Learned estimates of DFT results for possibly hypothetical materials (not simulated directly)

| compound | space group | functional | remark | result |
|---|---|---|---|---|
| La3Rh9P2 | P-3m1 | ML-r²SCAN | - | plasma frequency ω_p 2.93 eV |
| Fr2In2TeSe3 | C2, #5 | ML-r2SCAN+rVV10 | - | m_h* 1.11 m_e |
| Y3In2Al2 | C2/m | ML-r²SCAN | - | estimated bandgap energy 0.00 eV |
| In0.8125Al0.1875As/In0.6875Al0.3125As heterojunction on a (110) InAs0.125P0.875 substrate | - | ML-HSE06 + SOC | this method failed a lab check | band offset VBM(In0.8125Al0.1875As) − VBM(In0.6875Al0.3125As) 0.11 eV |